Formula  Space group  Theory  Threshold energy for direct absorption of 10 per micrometer [eV]
Ag₄Ca₃I₁₀  C2/m, No. 12  ML-r²SCAN shifted to the HSE06 gap + spin-orbit coupling  4.23
NbRb₃Te₂Se₂  Pnma, No. 62  ML-r²SCAN shifted to the HSE06 gap + spin-orbit coupling  2.45
YMnZnO4  I41/a  ML-r²SCAN+U shifted to the HSE06 gap  3.63
H₃C₇N₇  P1, No. 1  ML-r²SCAN+rVV10 shifted to the HSE06 gap  4.25
Ag₃LiCl₄  I4̄2m, No. 121  ML-r²SCAN+rVV10 shifted to the HSE06 gap  4.93
NaHCl₂  Pmm2, No. 25  ML-r²SCAN shifted to the HSE06 gap  7.61
Al₄Sc₂Ra₆O₁₅  P2/c, No. 13  ML-r²SCAN shifted to the HSE06 gap  6.22
Pr4O4(PO4)Cl  Pmn21  ML-r²SCAN shifted to the HSE06 gap  6.76
CdNa₂H₂F₈  C2/m, No. 12  ML-r²SCAN shifted to the HSE06 gap  4.50
Sm₂BaO₄  Fd3̄m, No. 227  ML-r²SCAN shifted to the HSE06 gap  5.62
Mo₂EuKO₈  Pbcn, No. 60  ML-r²SCAN shifted to the HSE06 gap  4.27
SnSeO₃  P2₁/c, No. 14  ML-r²SCAN+rVV10 shifted to the HSE06 gap  4.46
InAs2Se4Br  C2/m  ML-r²SCAN+rVV10 shifted to the HSE06 gap  2.08
SnHfAs₂O₈  C2/m, No. 12  ML-r²SCAN shifted to the HSE06 gap + spin-orbit coupling  4.91
Ag₄YbSb₃Cl₄F₁₈  P2₁/c, No. 14  ML-r²SCAN shifted to the HSE06 gap  3.31
Hg₇Al₁₄Mg₂PSe₂₉  Fd3̄m, No. 227  ML-r²SCAN shifted to the HSE06 gap  1.66
Hf₂N₂O  P3̄m1, No. 164  ML-r²SCAN shifted to the HSE06 gap  4.07
Sc₂O₂S  P3̄m1, No. 164  ML-r²SCAN shifted to the HSE06 gap  4.56
CsBe2InF8  C2/m  ML-r²SCAN shifted to the HSE06 gap  8.55
ZrLiKCl₆  Fddd, No. 70  ML-r²SCAN+rVV10 shifted to the HSE06 gap  5.19
Ga₈H₂₁F₃  C2, No. 5  ML-r²SCAN shifted to the HSE06 gap  5.91
MoVMgO₆  C2/c, No. 15  ML-r²SCAN+U shifted to the HSE06 gap  3.00
SrCo2O6  P-31m  ML-r²SCAN shifted to the HSE06 gap  2.13
MoTlCs₂Br₆  Fm3̄m, No. 225  ML-r²SCAN+U+rVV10 shifted to the HSE06 gap  3.59
ErRbBr₃  Cmcm, No. 63  ML-r²SCAN+rVV10 shifted to the HSE06 gap  1.47
HgBaRb₂S₂O₂  C2/m, No. 12  ML-r²SCAN shifted to the HSE06 gap  3.71
Cs₂UO₅Ni  Cmcm, No. 63  ML-r²SCAN+U shifted to the HSE06 gap  4.22
Zn₄Ca₂K₃Fr₃F₁₈  P1̄, No. 2  ML-r²SCAN shifted to the HSE06 gap  8.68
NdMnO₃  P2₁/m, No. 11  ML-r²SCAN+U shifted to the HSE06 gap  3.95
C₆H₁₀Br₄O₆  Cm, No. 8  ML-r²SCAN+rVV10 shifted to the HSE06 gap  5.76
C₁₄H₁₄Ag₂I₂N₄  C2/c, No. 15  ML-r²SCAN+rVV10 shifted to the HSE06 gap  3.07
GaF3  Cmcm  ML-r²SCAN shifted to the HSE06 gap  8.84